Surrogate-model predictions

{"compound": "zinc-blende GaAs", "space_group": "F-43m", "system": "Cr interstitial directly beside the B_Ga substitutional defect", "method": "ML-predicted HSE06", "complex binding energy for total charge 0 [eV]": 0.22}